At the ML model of a dielectric-dependent hybrid with spin–orbit coupling level, Ba0.5Ca0.5ZrO3/La0.5Bi0.5In0.5Y0.5O3 on BaZrO3(001) (remark: this method failed a lab check) shows an Ev(Ba0.5Ca0.5ZrO3) - Ev(La0.5Bi0.5In0.5Y0.5O3) of -1.0 eV.
At the ML model of a dielectric-dependent hybrid with spin–orbit coupling level, the interface of Ba0.5Pb0.5Zr0.25Hf0.75O3 with SrxPb1−xSnO3 (x = 0.5) (substrate: SrZrO3(001)) (remark: this method failed a lab check) shows an Ev(Ba0.5Pb0.5Zr0.25Hf0.75O3) - Ev(Sr0.5Pb0.5SnO3) of 0.1 eV.
According to an ML model of a dielectric-dependent hybrid with spin–orbit coupling, YScO3/Na0.5Ag0.5TaO3 on Sr0.5Ca0.5Zr0.25Ti0.75O3(001) (remark: this method failed a lab check) has an Ev(YScO3) - Ev(Na0.5Ag0.5TaO3) of -0.5 eV.
At the ML model of a dielectric-dependent hybrid with spin–orbit coupling level, the interface of LaAlxSc1−xO3 (x = 0.75) with BiGaO3 (substrate: SrTiO3(001)) (remark: this method failed a lab check) shows an Ev(LaAl0.75Sc0.25O3) - Ev(BiGaO3) of -1.0 eV.
According to an ML model of a dielectric-dependent hybrid with spin–orbit coupling, the interface of BaSnO3 with LaScxY1−xO3 (x = 0.5) (substrate: LaLu0.75Y0.25O3(001)) (remark: this method failed a lab check) has an Ev(BaSnO3) - Ev(LaSc0.5Y0.5O3) of -0.4 eV.
At the ML model of a dielectric-dependent hybrid with spin–orbit coupling level, the interface of LaAlxLu1−xO3 (x = 0.25) with KTaO3 (substrate: La0.5Y0.5ScO3(001)) (remark: this method failed a lab check) shows an Ev(LaAl0.25Lu0.75O3) - Ev(KTaO3) of 0.4 eV.
According to an ML model of a dielectric-dependent hybrid with spin–orbit coupling, β-Al0.5Ga1.5O3/β-Al0.5In0.25Ga1.25O3 on β-Al1.25Ga0.75O3(010) (remark: this method failed a lab check) has an Ev(β-Al0.5Ga1.5O3) - Ev(β-Al0.5In0.25Ga1.25O3) of -0.1 eV.
According to an ML model of a dielectric-dependent hybrid with spin–orbit coupling, the interface of LaInO3 with CaZrxSn1−xO3 (x = 0.75) (substrate: PbSnO3(001)) (remark: this method failed a lab check) has an Ev(LaInO3) - Ev(CaZr0.75Sn0.25O3) of 0.7 eV.
At the ML model of a dielectric-dependent hybrid with spin–orbit coupling level, the interface of β-Al1.25In0.5Ga0.25O3 with β-(AlxGa1−x)2O3 (x = 0.25) (substrate: β-Al1.5In0.25Ga0.25O3(010)) (remark: this method failed a lab check) shows an Ev(β-Al1.25In0.5Ga0.25O3) - Ev(β-Al0.5Ga1.5O3) of -0.2 eV.
At the ML model of a dielectric-dependent hybrid with spin–orbit coupling level, the interface of β-Ga2O3 with β-Al1.25In0.5Ga0.25O3 (substrate: β-Al0.75Ga1.25O3(001)) (remark: this method failed a lab check) shows an Ev(β-Ga2O3) - Ev(β-Al1.25In0.5Ga0.25O3) of 0.0 eV.
At the ML model of a dielectric-dependent hybrid with spin–orbit coupling level, the interface of SrZrxHf1−xO3 (x = 0.25) with LaScO3 (substrate: KTaO3(001)) (remark: this method failed a lab check) shows an Ev(SrZr0.25Hf0.75O3) - Ev(LaScO3) of -0.6 eV.
According to an ML model of a dielectric-dependent hybrid with spin–orbit coupling, the interface of CaHfO3 with LaxBi1−xScO3 (x = 0.5) (substrate: BaTiO3(001)) (remark: this method failed a lab check) has an Ev(CaHfO3) - Ev(La0.5Bi0.5ScO3) of -1.3 eV.
According to an ML model of a dielectric-dependent hybrid with spin–orbit coupling, SrSnO3/NaSbO3 on LSAT(001) (remark: this method failed a lab check) has an Ev(SrSnO3) - Ev(NaSbO3) of 0.3 eV.
According to an ML model of a dielectric-dependent hybrid with spin–orbit coupling, the interface of β-Al0.25In0.25Ga1.5O3 with β-(AlxGa1−x)2O3 (x = 0.375) (substrate: β-In0.25Ga1.75O3(010)) (remark: this method failed a lab check) has an Ev(β-Al0.25In0.25Ga1.5O3) - Ev(β-Al0.75Ga1.25O3) of 0.0 eV.
At the ML model of a dielectric-dependent hybrid with spin–orbit coupling level, the interface of CaSnxTi1−xO3 (x = 0.5) with NaSbO3 (substrate: LaGaO3(001)) (remark: this method failed a lab check) shows an Ev(CaSn0.5Ti0.5O3) - Ev(NaSbO3) of 0.5 eV.
According to an ML model of a dielectric-dependent hybrid with spin–orbit coupling, the interface of Y0.5Bi0.5Al0.5Lu0.5O3 with LaScO3 (substrate: KTaO3(001)) (remark: this method failed a lab check) has an Ev(Y0.5Bi0.5Al0.5Lu0.5O3) - Ev(LaScO3) of 1.0 eV.
According to an ML model of a dielectric-dependent hybrid with spin–orbit coupling, β-In0.25Ga1.75O3/β-In0.5Ga1.5O3 on β-Ga2O3(010) (remark: this method failed a lab check) has an Ev(β-In0.25Ga1.75O3) - Ev(β-In0.5Ga1.5O3) of -0.1 eV.
According to an ML model of a dielectric-dependent hybrid with spin–orbit coupling, La0.5Bi0.5InO3/YInO3 on PrScO3(001) (remark: this method failed a lab check) has an Ev(La0.5Bi0.5InO3) - Ev(YInO3) of 0.6 eV.
According to an ML model of a dielectric-dependent hybrid with spin–orbit coupling, PbSnO3/KNbO3 on LaScO3(001) (remark: this method failed a lab check) has an Ev(PbSnO3) - Ev(KNbO3) of 0.3 eV.
At the ML model of a dielectric-dependent hybrid with spin–orbit coupling level, the interface of LaScO3 with SrZrxSn1−xO3 (x = 0.5) (substrate: BaSn0.25Ti0.75O3(001)) (remark: this method failed a lab check) shows an Ev(LaScO3) - Ev(SrZr0.5Sn0.5O3) of 0.7 eV.
At the ML model of a dielectric-dependent hybrid with spin–orbit coupling level, SrZr0.75Sn0.25O3/KNbO3 on SrHf0.5Ti0.5O3(001) (remark: this method failed a lab check) shows an Ev(SrZr0.75Sn0.25O3) - Ev(KNbO3) of -0.6 eV.
At the ML model of a dielectric-dependent hybrid with spin–orbit coupling level, the interface of PbTiO3 with AgTaO3 (substrate: LaScO3(001)) (remark: this method failed a lab check) shows an Ev(PbTiO3) - Ev(AgTaO3) of 0.5 eV.
At the ML model of a dielectric-dependent hybrid with spin–orbit coupling level, SrZr0.25Sn0.75O3/NaTaO3 on Ca0.5Pb0.5HfO3(001) (remark: this method failed a lab check) shows an Ev(SrZr0.25Sn0.75O3) - Ev(NaTaO3) of -0.5 eV.
According to an ML model of a dielectric-dependent hybrid with spin–orbit coupling, the interface of LaAlxY1−xO3 (x = 0.75) with AgNbO3 (substrate: SrTiO3(001)) (remark: this method failed a lab check) has an Ev(LaAl0.75Y0.25O3) - Ev(AgNbO3) of -0.9 eV.
At the ML model of a dielectric-dependent hybrid with spin–orbit coupling level, β-Al1.5In0.5O3/β-AlIn0.25Ga0.75O3 on β-Al0.5In0.5GaO3(001) (remark: this method failed a lab check) shows an Ev(β-Al1.5In0.5O3) - Ev(β-AlIn0.25Ga0.75O3) of -0.2 eV.
According to an ML model of a dielectric-dependent hybrid with spin–orbit coupling, the interface of K0.5Ag0.5Ta0.75Nb0.25O3 with LaScO3 (substrate: SrZr0.25Hf0.75O3(001)) (remark: this method failed a lab check) has an Ev(K0.5Ag0.5Ta0.75Nb0.25O3) - Ev(LaScO3) of 0.4 eV.
According to an ML model of a dielectric-dependent hybrid with spin–orbit coupling, the interface of β-(AlxGa1−x)2O3 (x = 0.25) with β-AlxIn1−xGaO3 (x = 0.5) (substrate: β-Ga2O3(010)) (remark: this method failed a lab check) has an Ev(β-Al0.5Ga1.5O3) - Ev(β-Al0.5In0.5GaO3) of -0.2 eV.
At the ML model of a dielectric-dependent hybrid with spin–orbit coupling level, the interface of BaxPb1−xTiO3 (x = 0.5) with CaHfxSn1−xO3 (x = 0.75) (substrate: SrTiO3(001)) (remark: this method failed a lab check) shows an Ev(Ba0.5Pb0.5TiO3) - Ev(CaHf0.75Sn0.25O3) of 1.5 eV.
According to an ML model of a dielectric-dependent hybrid with spin–orbit coupling, the interface of β-Al0.25In0.5Ga1.25O3 with β-Ga2O3 (substrate: β-Ga2O3(−201)) (remark: this method failed a lab check) has an Ev(β-Al0.25In0.5Ga1.25O3) - Ev(β-Ga2O3) of 0.4 eV.
At the ML model of a dielectric-dependent hybrid with spin–orbit coupling level, the interface of KSbO3 with KxAg1−xNbO3 (x = 0.5) (substrate: La0.5Bi0.5ScO3(001)) (remark: this method failed a lab check) shows an Ev(KSbO3) - Ev(K0.5Ag0.5NbO3) of -0.6 eV.
According to an ML model of a dielectric-dependent hybrid with spin–orbit coupling, LaSc0.75In0.25O3/PbZrO3 on GdScO3(001) (remark: this method failed a lab check) has an Ev(LaSc0.75In0.25O3) - Ev(PbZrO3) of -0.8 eV.
According to an ML model of a dielectric-dependent hybrid with spin–orbit coupling, the interface of LaxY1−xLuO3 (x = 0.5) with LaAlO3 (substrate: SrTiO3(001)) (remark: this method failed a lab check) has an Ev(La0.5Y0.5LuO3) - Ev(LaAlO3) of 0.5 eV.